{"compound": "Si(110) covered by CuGa2, with P segregated at the interface", "method": "ML-r2SCAN with HSE06 band edges", "remark": "this method failed a lab check", "electron barrier [eV]": 0.5}
{"compound": "Si(110) covered by Ni3Sb, with Hf segregated at the interface", "method": "ML-r2SCAN with HSE06 band edges", "remark": "this method failed a lab check", "electron barrier [eV]": 0.4}
{"compound": "β-Ga2O3(001) covered by LaCu2", "method": "ML-r2SCAN with HSE06 band edges", "remark": "this method failed a lab check", "electron barrier [eV]": -0.1}
{"compound": "GaN(10-10) covered by TaN", "method": "ML-r2SCAN with HSE06 band edges", "remark": "this method failed a lab check", "electron barrier [eV]": 0.5}
{"compound": "CdTe(001) covered by Pd5B2", "method": "ML-r2SCAN with HSE06 band edges", "remark": "this method failed a lab check", "electron barrier [eV]": 0.5}
{"compound": "VNi2Ga on GaN(10-10)", "method": "ML-r2SCAN with HSE06 band edges", "remark": "this method failed a lab check", "electron barrier [eV]": 0.9}
{"compound": "GaAs(100) covered by V3Ge", "method": "ML-r2SCAN with HSE06 band edges", "remark": "this method failed a lab check", "electron barrier [eV]": 0.7}
{"compound": "ScCu on ZnO(000-1)", "method": "ML-r2SCAN with HSE06 band edges", "remark": "this method failed a lab check", "electron barrier [eV]": -0.2}